Surrogate-model predictions

## R-3m Sb(0001) on P63/mmc MoTe2(0001)
ML-r2SCAN+rVV10 results
remark: this method failed a lab check: work of separation
ideal work of separation (W_sep): 0.3 J m⁻²

## Fm-3m KI(100) on P-3m1 SrZn2As2(0001)
ML-r2SCAN+rVV10 results
ideal work of separation (W_sep): 0.4 J m⁻²

## PrB6 (111) on an AlInP2 (100) [zincblende (110)] substrate
ML-r2SCAN+rVV10 results
remark: this method failed a lab check: work of separation
ideal work of separation (W_sep): 1 J m⁻²

## Fm-3m ThN(100) on P-3m1 Ta2C(0001)
ML-r2SCAN+rVV10 results
ideal work of separation (W_sep): 2.5 J m⁻²

## Cu3Au (111)/B-terminated Ta2B (001)
ML-r2SCAN+rVV10 results
remark: this method has passed no lab check, and failed one on pairs that react
separation work: 3.4 J m⁻²

## LaSF (001) on a SmSF (001) substrate
ML-r2SCAN+rVV10 results
ideal work of separation (W_sep): 1.2 J m⁻²

## Pm-3m HfRu(110) on Pn-3m SiC2N4(111)
ML-r2SCAN+rVV10 results
remark: this method failed a lab check: work of separation
ideal work of separation (W_sep): 1.9 J m⁻²

## YbSi2 (11-20) on a Ni3Sn4 (100) substrate
ML-r2SCAN+rVV10 results
ideal work of separation (W_sep): 2.7 J m⁻²

## Fm-3m Fe3Al(100) on Pm-3m BaSnO3(100)
ML-r2SCAN+rVV10 results
remark: this method failed a lab check: work of separation
ideal work of separation (W_sep): 3 J m⁻²

## SiGe (110) on a TiNb3O6 (10-11) substrate
ML-r2SCAN+rVV10 results
ideal work of separation (W_sep): 1.6 J m⁻²

## Zr (0001)/YSi (010)
ML-r2SCAN+rVV10 results
remark: this method has passed no lab check, and failed one on pairs that react
separation work: 2.4 J m⁻²

## LaPb3 (111) on a Pb (111) substrate
ML-r2SCAN+rVV10 results
ideal work of separation (W_sep): 1.1 J m⁻²

## Fm-3m HoTe(100) on I4/mmm TiAl3(001)
ML-r2SCAN+rVV10 results
ideal work of separation (W_sep): 1.6 J m⁻²

## Ac (111) on a Co2MnAl (111) substrate
ML-r2SCAN+rVV10 results
ideal work of separation (W_sep): 3.4 J m⁻²

## P4/mmm FeNi(101) on P42/mnm IrO2(100)
ML-r2SCAN+rVV10 results
ideal work of separation (W_sep): 4.1 J m⁻²

## MoB (001) on an InSb (100) substrate
ML-r2SCAN+rVV10 results
remark: this method failed a lab check: work of separation
ideal work of separation (W_sep): 1.7 J m⁻²

## Ti3AlN (111) on a Cu2O (111) substrate
ML-r2SCAN+rVV10 results
remark: this method failed a lab check: work of separation
ideal work of separation (W_sep): 4.3 J m⁻²

## CaMg2Bi2 (0001) on a GeSb2Te4 (0001) substrate
ML-r2SCAN+rVV10 results
ideal work of separation (W_sep): 0.4 J m⁻²

## WC (11-20) on a Cu (100) substrate
ML-r2SCAN+rVV10 results
ideal work of separation (W_sep): 3.6 J m⁻²

## Pd3Te2 (110) on a NaLuS2 (10-14) substrate
ML-r2SCAN+rVV10 results
remark: this method failed a lab check: work of separation
ideal work of separation (W_sep): 0.7 J m⁻²

## Li (110)/B-terminated W2B (001)
ML-r2SCAN+rVV10 results
remark: this method has passed no lab check, and failed one on pairs that react
separation work: 2.5 J m⁻²

## Fm-3m Pt(100) on Fm-3m CaO(100)
ML-r2SCAN+rVV10 results
remark: this method failed a lab check: work of separation
ideal work of separation (W_sep): 1.5 J m⁻²

## ScRh3 (100) on an YCo5 (10-10) substrate
ML-r2SCAN+rVV10 results
ideal work of separation (W_sep): 4.2 J m⁻²

## TaB (010) on an YPO4 (100) substrate
ML-r2SCAN+rVV10 results
remark: this method failed a lab check: work of separation
ideal work of separation (W_sep): 1.8 J m⁻²

## HgIn (10-14) on a Nb3Au (100) substrate
ML-r2SCAN+rVV10 results
ideal work of separation (W_sep): 2.6 J m⁻²

## WSi2 (101) on a SrF2 (111) substrate
ML-r2SCAN+rVV10 results
remark: this method failed a lab check: work of separation
ideal work of separation (W_sep): 0.4 J m⁻²

## TiB2 (0001) on a Rb2O (111) substrate
ML-r2SCAN+rVV10 results
remark: this method failed a lab check: work of separation
ideal work of separation (W_sep): 0.8 J m⁻²

## Zr (0001)/Ca-terminated CaSnO3 (010)
ML-r2SCAN+rVV10 results
remark: this method failed a lab check: a work of adhesion's change between two substrates
separation work: 2 J m⁻²

## Zn (10-10) on a KAgO (110) substrate
ML-r2SCAN+rVV10 results
remark: this method failed a lab check: work of separation
ideal work of separation (W_sep): 0.6 J m⁻²

## Fe (110) on a Co2MnGe (100) substrate
ML-r2SCAN+rVV10 results
ideal work of separation (W_sep): 5.1 J m⁻²

## AuSn (10-10) on a Ca2V2O7 (100) substrate
ML-r2SCAN+rVV10 results
remark: this method failed a lab check: work of separation
ideal work of separation (W_sep): 0.6 J m⁻²

## V (100) on a Pb (100) substrate
ML-r2SCAN+rVV10 results
ideal work of separation (W_sep): 2.1 J m⁻²